Machine-learning estimates, not calculations

Crystal & Functional & Work of separation [J/m²] \\
\hline
Fm-3m NdSe(100) on Pm-3m ThRh3(111) & ML-r²SCAN+rVV10 & 2.29 \\
Pm-3m ScRh3(100) on I41/amd YSi2(001) & ML-r²SCAN+rVV10 & 6.27 \\